# A fitted model's guesses for real and hypothetical materials (not simulated directly)

1. rhombohedral Zr3In2N2 [R-3m]: ML-r²SCAN compression modulus 132 GPa
2. SrAl4Zn17Se5S19 [P1]: ML-r²SCAN compression modulus 64 GPa